A fitted model's guesses for possibly hypothetical materials:

Within ML-HSE06 + spin-orbit coupling, CdS1−xSex (x = 0.6875)/In0.0625Al0.9375P0.125Sb0.875 grown on InAs(001) (remark: this method failed a lab check) is found to have a valence band offset E_v(first layer) − E_v(second layer) of -1.22 eV.

Within ML-HSE06 + spin-orbit coupling, Si1−xGex (x = 0.15625)/Ge grown on Si(110) (remark: this method failed a lab check) is found to have a valence band offset E_v(first layer) − E_v(second layer) of -0.92 eV.

InxGa1−xAs (x = 0.5625)/AlP grown on InP(001) was studied in ML-HSE06 + spin-orbit coupling (remark: this method failed a lab check), where its valence band offset E_v(first layer) − E_v(second layer) equals 0.64 eV.

InxGa1−xAs (x = 0.9375)/CdxMg1−xS (x = 0.6875) grown on GaSb(001) was studied in ML-HSE06 + spin-orbit coupling (remark: this method failed a lab check), where its valence band offset E_v(first layer) − E_v(second layer) equals 1.37 eV.

Within ML-HSE06 + spin-orbit coupling, In0.1875Al0.6875Ga0.125P/AlP on Al0.8125Ga0.1875As(110) (remark: this method failed a lab check) is found to have a valence band offset E_v(first layer) − E_v(second layer) of 0.12 eV.

GaAs1−xPx (x = 0.8125)/Al0.375Ga0.625As0.5P0.5 grown on AlP(001) was studied in ML-HSE06 + spin-orbit coupling (remark: this method failed a lab check), where its valence band offset E_v(first layer) − E_v(second layer) equals -0.01 eV.

Si1−xGex (x = 0.90625)/AlAs1−xPx (x = 0.6875) grown on GaP(001) was studied in ML-HSE06 + spin-orbit coupling (remark: this method failed a lab check), where its valence band offset E_v(first layer) − E_v(second layer) equals 1.61 eV.

InxAl1−xAs (x = 0.5)/InxAl1−xAs (x = 0.8125) grown on InP(001) was studied in ML-HSE06 + spin-orbit coupling (remark: this method failed a lab check), where its valence band offset E_v(first layer) − E_v(second layer) equals -0.26 eV.

Within ML-HSE06 + spin-orbit coupling, GaAs1−xPx (x = 0.0625)/AlAs1−xPx (x = 0.875) grown on In0.0625Al0.9375P(001) (remark: this method failed a lab check) is found to have a valence band offset E_v(first layer) − E_v(second layer) of 1.15 eV.

In0.875Al0.125As0.4375Sb0.5625/In0.125Al0.75Ga0.125Sb grown on InP(001) was studied in ML-HSE06 + spin-orbit coupling (remark: this method failed a lab check), where its valence band offset E_v(first layer) − E_v(second layer) equals 0.09 eV.

Si1−xGex (x = 0.25)/Si grown on Si0.21875Ge0.78125(001) was studied in ML-HSE06 + spin-orbit coupling (remark: this method failed a lab check), where its valence band offset E_v(first layer) − E_v(second layer) equals 0.12 eV.

Within ML-HSE06 + spin-orbit coupling, In0.6875Ga0.3125As0.5P0.5/AlP1−xSbx (x = 0.6875) grown on InP(001) (remark: this method failed a lab check) is found to have a valence band offset E_v(first layer) − E_v(second layer) of -0.29 eV.

InAs/InAs1−xPx (x = 0.25) grown on InAs0.5625P0.4375(001) was studied in ML-HSE06 + spin-orbit coupling (remark: this method failed a lab check), where its valence band offset E_v(first layer) − E_v(second layer) equals 0.13 eV.

CdSe1−xTex (x = 0.9375)/Cd0.25Mg0.75S0.1875Te0.8125 grown on Hg0.625Zn0.375Te(001) was studied in ML-HSE06 + spin-orbit coupling (remark: this method failed a lab check), where its valence band offset E_v(first layer) − E_v(second layer) equals 0.58 eV.

InAs/In0.4375Al0.5Ga0.0625As0.375P0.625 grown on InAs(110) was studied in ML-HSE06 + spin-orbit coupling (remark: this method failed a lab check), where its valence band offset E_v(first layer) − E_v(second layer) equals 0.21 eV.

InxGa1−xSb (x = 0.0625)/InxAl1−xSb (x = 0.0625) grown on In0.0625Ga0.9375Sb(001) was studied in ML-HSE06 + spin-orbit coupling (remark: this method failed a lab check), where its valence band offset E_v(first layer) − E_v(second layer) equals 0.42 eV.

In0.3125Ga0.6875As0.375Sb0.625/In0.25Al0.0625Ga0.6875As on GaSb(001) was studied in ML-HSE06 + spin-orbit coupling (remark: this method failed a lab check), where its valence band offset E_v(first layer) − E_v(second layer) equals 0.20 eV.

Si0.09375Ge0.8125Sn0.09375/GaAs grown on GaAs(001) was studied in ML-HSE06 + spin-orbit coupling (remark: this method failed a lab check), where its valence band offset E_v(first layer) − E_v(second layer) equals 0.69 eV.

AlAs0.125Sb0.875/Al0.3125Ga0.6875Sb on Zn0.52Cd0.48Se(110) was studied in ML-HSE06 + spin-orbit coupling (remark: this method failed a lab check), where its valence band offset E_v(first layer) − E_v(second layer) equals -0.40 eV.

InxGa1−xAs (x = 0.625)/InP grown on InAs(001) was studied in ML-HSE06 + spin-orbit coupling (remark: this method failed a lab check), where its valence band offset E_v(first layer) − E_v(second layer) equals 0.36 eV.

Hg0.4375Mg0.5625Se/ZnSe on GaSb(001) was studied in ML-HSE06 + spin-orbit coupling (remark: this method failed a lab check), where its valence band offset E_v(first layer) − E_v(second layer) equals -0.38 eV.

Within ML-HSE06 + spin-orbit coupling, Si/InxAl1−xP (x = 0.75) grown on Si0.75Ge0.25(110) (remark: this method failed a lab check) is found to have a valence band offset E_v(first layer) − E_v(second layer) of 0.00 eV.

Within ML-HSE06 + spin-orbit coupling, GaAs/In0.5Al0.5As0.6875Sb0.3125 on In0.875Al0.125As(001) (remark: this method failed a lab check) is found to have a valence band offset E_v(first layer) − E_v(second layer) of 0.24 eV.

Within ML-HSE06 + spin-orbit coupling, Al0.875Ga0.125P0.8125Sb0.1875/GaAs0.875P0.125 on GaAs0.1875P0.8125(001) (remark: this method failed a lab check) is found to have a valence band offset E_v(first layer) − E_v(second layer) of -0.42 eV.

GaAs/Si1−xGex (x = 0.1875) grown on Si0.6875Ge0.3125(001) was studied in ML-HSE06 + spin-orbit coupling (remark: this method failed a lab check), where its valence band offset E_v(first layer) − E_v(second layer) equals 0.27 eV.

Within ML-HSE06 + spin-orbit coupling, HgxMg1−xS (x = 0.25)/GaAs1−xSbx (x = 0.125) grown on GaAs(001) (remark: this method failed a lab check) is found to have a valence band offset E_v(first layer) − E_v(second layer) of -1.95 eV.

GaAs1−xSbx (x = 0.5625)/GaAs1−xSbx (x = 0.4375) grown on InP(001) was studied in ML-HSE06 + spin-orbit coupling (remark: this method failed a lab check), where its valence band offset E_v(first layer) − E_v(second layer) equals 0.08 eV.

Within ML-HSE06 + spin-orbit coupling, AlAs1−xPx (x = 0.4375)/In0.4375Al0.5Ga0.0625As0.6875P0.3125 grown on InP(110) (remark: this method failed a lab check) is found to have a valence band offset E_v(first layer) − E_v(second layer) of -0.17 eV.

Within ML-HSE06 + spin-orbit coupling, InxGa1−xSb (x = 0.25)/In0.625Al0.375As0.125Sb0.875 grown on GaAs(001) (remark: this method failed a lab check) is found to have a valence band offset E_v(first layer) − E_v(second layer) of 0.18 eV.

AlAs1−xSbx (x = 0.8125)/InxGa1−xSb (x = 0.4375) grown on Al0.5625Ga0.4375Sb(110) was studied in ML-HSE06 + spin-orbit coupling (remark: this method failed a lab check), where its valence band offset E_v(first layer) − E_v(second layer) equals -0.66 eV.

Within ML-HSE06 + spin-orbit coupling, InxAl1−xP (x = 0.5)/In0.25Al0.25Ga0.5As0.0625P0.9375 grown on AlP0.6875Sb0.3125(001) (remark: this method failed a lab check) is found to have a valence band offset E_v(first layer) − E_v(second layer) of -0.28 eV.

Within ML-HSE06 + spin-orbit coupling, MgS1−xSex (x = 0.1875)/InxGa1−xP (x = 0.6875) grown on GaAs(110) (remark: this method failed a lab check) is found to have a valence band offset E_v(first layer) − E_v(second layer) of -1.94 eV.